These notes report only estimates from a machine-learned model of what the named methods would give, not calculations or measurements. Some random noise has been added.

For RuAl (110) in contact with Mo₂C (111) across an interface containing C at a coverage of 0.71 ML (remark: this method has passed no lab check, and failed one on pairs that react), the estimated r2SCAN+rVV10 work of separation is 3.5 J/m².
Within the estimated hybrid DFT (HSE06) approximation, the E_bind (neutral defects, energy released on pairing) for Cd on Si's site next to Pt on Si's site in diamond cubic Si (Fd-3m) takes the value 0.6 eV.
Estimated hybrid DFT (HSE06) | the nearest-neighbour configuration of an extra Pd atom on the monolayer and La at a site normally held by W in 1L WS₂ | association energy (energy released on pairing, with all species neutral) | 2.1 eV
Modelling Pd (111) on polar orthorhombic hafnia-structured HfO₂ (210) with 2.6 atoms/nm² of S where the two meet (remark: not checked against measurements) with estimated DFT (r2SCAN), one finds that the relaxed film-substrate work of separation is about 0.5 J/m².
Estimated trap binding energy (last interstitial only, all species neutral, positive if trapped) for an interstitial F atom attached to a cluster of one Te substituted next to a vacancy in diamond cubic Si (Fd-3m) (estimated hybrid DFT (HSE06)): about 3.0 eV.
The segregation energy (energy change on moving the dopant from inside the semiconductor to its most stable interface site) obtained with estimated DFT (r2SCAN) for interstitial Fe at the plane of contact between HfGa₃ and Si (110) (remark: an idealized interface) is -1.5 eV.
We report the estimated DFT (r2SCAN) interfacial dopant segregation energy for one Sc atom in an interstitial position at the Si (110) face beneath a layer of Ta (remark: an idealized interface) as -2.7 eV.
Based on estimated hybrid DFT (HSE06), the neutral-pair binding energy for Mn at a site normally held by Mo directly beside a vacancy on the S sublattice in 1L MoS₂ is estimated at 2.2 eV.
The estimated hybrid DFT (HSE06) value of the trap binding energy (last interstitial only, all species neutral, positive if trapped) for a vacancy with four C on neighbouring lattice sites in diamond cubic Si with the Au_i defect attached is 3.7 eV.
Question: For CuAu (101) deposited over H impurities at 1.3e15 cm⁻² on YOF (0001) (remark: this method failed a lab check: a work of adhesion's change between two substrates), what is the relaxed film-substrate work of separation in estimated r2SCAN+rVV10? Answer: 0.4 J/m².
Our estimated hybrid DFT (HSE06) estimate of the binding energy for neutral pair from neutral constituents (> 0 is attractive) for N on Si's site next to interstitial Hf in diamond cubic Si (Fd-3m) is 2.46 eV.
Entry for an interstitial Mn atom located at the Si (100)/Zn boundary (remark: an idealized interface): estimated DFT (r2SCAN) bulk-to-interface segregation energy = -1.6 eV.
Going by estimated DFT (r2SCAN), the energy of segregation (dopant at the optimal interface site minus dopant in the semiconductor) for the Sb_Ge substitutional defect at the plane of contact between La₃Se₄ and Ge (100) (remark: an idealized interface) should be -1.20 eV.
